1. Ga2Au2Sb in P63/mmc, No. 194: ML-DFT (r2SCAN) atomization energy per atom 3.14 eV/atom
2. Mg19C3N7S2Br in P63/mmc, No. 194: ML-DFT (r2SCAN) atomization energy per atom 3.74 eV/atom
3. Co3VC in Pm-3m: ML-DFT (r2SCAN) atomization energy per atom 5.22 eV/atom
4. Ni2MgO4 in P2/m, No. 10: ML-DFT (r2SCAN) atomization energy per atom 4.80 eV/atom